Machine-learning estimates, not calculations

According to estimated r2SCAN+rVV10, the MgAu(110)/Nb$_{2}$AlC(10$\bar{1}$0) interface has a separation work of 2.04 J/m².

According to estimated r2SCAN+rVV10, the Au(100)/hexagonal CdSe(10$\bar{1}$0) interface (remark: this method failed a lab check: work of separation) has a separation work of 1 J/m².

According to estimated r2SCAN+rVV10, the FePt(001)/LaRh(010) interface has a separation work of 2.72 J/m².

According to estimated r2SCAN+rVV10, the YPo(100)/TaP(001) interface has a separation work of 2.09 J/m².

At the estimated r2SCAN+rVV10 level, the Mo$_{2}$N(100)/ScGe$_{2}$(021) interface shows a separation work of 2.67 J/m².

At the estimated r2SCAN+rVV10 level, the GaSb(110)/RbO(011) interface shows a separation work of 0.25 J/m².

According to estimated r2SCAN+rVV10, Pm-3m TiRe(110) on P63/mmc Re(10-10) has a separation work of 5.89 J/m².

At the estimated r2SCAN+rVV10 level, Cmcm ZrSi2(021) on I41/amd ThCl4(100) (remark: this method failed a lab check: work of separation) shows a separation work of 0.32 J/m².

At the estimated r2SCAN+rVV10 level, the LiTl(110)/ScAl$_{3}$(110) interface shows a separation work of 1.51 J/m².

At the estimated r2SCAN+rVV10 level, the Ba$_{3}$V$_{2}$O$_{8}$(0001)/hexagonal MoS$_{2}$(0001) interface shows a separation work of 0.3 J/m².

According to estimated r2SCAN+rVV10, the CoGa$_{3}$(001)/NdSb(100) interface has a separation work of 1.87 J/m².

According to estimated r2SCAN+rVV10, Cmcm YGe(010) on Pm-3m LaPd3(111) has a separation work of 2.16 J/m².

According to estimated r2SCAN+rVV10, R-3m SmSI(0001) on R-3m RbYS2(10-11) has a separation work of 0.21 J/m².

At the estimated r2SCAN+rVV10 level, the WTe$_{2}$(001)/ZrTe$_{2}$(0001) interface shows a separation work of 0.3 J/m².

At the estimated r2SCAN+rVV10 level, the ZnF$_{2}$(100)/Zn(0001) interface (remark: this method has passed no lab check, and failed one on pairs that react) shows an ideal work of separation (W$_{sep}$) of 0.32 J/m².

At the estimated r2SCAN+rVV10 level, Pnma CaZrO3(001) on I-42d CuGaS2(101) shows a separation work of 1.14 J/m².

According to estimated r2SCAN+rVV10, Fm-3m PmPo(100) on Fddd TiGe2(111) has a separation work of 1.17 J/m².

At the estimated r2SCAN+rVV10 level, the Zr$_{2}$InN(0001)/CoSi$_{2}$(111) interface shows a separation work of 4.19 J/m².

According to estimated r2SCAN+rVV10, the hexagonal NbN(10$\bar{1}$2)/MgGeO$_{3}$(110) interface (remark: this method failed a lab check: work of separation) has a separation work of 2.1 J/m².

According to estimated r2SCAN+rVV10, the LaB$_{6}$(111)/ZnO(11$\bar{2}$0) interface (remark: this method failed a lab check: work of separation) has a separation work of 1.51 J/m².

According to estimated r2SCAN+rVV10, the Ti$_{3}$SiC$_{2}$(0001)/Li$_{2}$CeP$_{2}$(0001) interface (remark: this method failed a lab check: work of separation) has a separation work of 2.4 J/m².

According to estimated r2SCAN+rVV10, the WC(10$\bar{1}$1)/Ge(110) interface (remark: this method failed a lab check: work of separation) has a separation work of 3.15 J/m².

At the estimated r2SCAN+rVV10 level, I4/mmm In(101) on Pm-3m Ni3Si(111) shows a separation work of 2.33 J/m².

According to estimated r2SCAN+rVV10, I-43d Y2C3(110) on Cmcm TiSi2(001) has a separation work of 2.22 J/m².

According to estimated r2SCAN+rVV10, P63/m Ti3Se4(10-10) on R-3c IrF3(01-12) (remark: this method failed a lab check: work of separation) has a separation work of 1.91 J/m².

According to estimated r2SCAN+rVV10, I4/mcm Ta2Ni(110) on P-6m2 WC(10-10) has a separation work of 5.88 J/m².

According to estimated r2SCAN+rVV10, the PbS(111)/Ca$_{2}$PI(0001) interface has a separation work of 0.35 J/m².

At the estimated r2SCAN+rVV10 level, the HfGe$_{2}$(001)/AuZn(100) interface shows a separation work of 2.21 J/m².

According to estimated r2SCAN+rVV10, the VH$_{2}$(111)/WSe$_{2}$(0001) interface (remark: this method failed a lab check: work of separation) has a separation work of 0.34 J/m².

At the estimated r2SCAN+rVV10 level, Pnma Cs2S(100) on Pnma MoO3(100) shows a separation work of 0.75 J/m².

At the estimated r2SCAN+rVV10 level, the SrTiO$_{3}$(100)/PbCl$_{2}$(100) interface shows a separation work of 0.45 J/m².

At the estimated r2SCAN+rVV10 level, Cmcm ZrGe2(010) on C2/m NbTe2(10-1) shows a separation work of 1.25 J/m².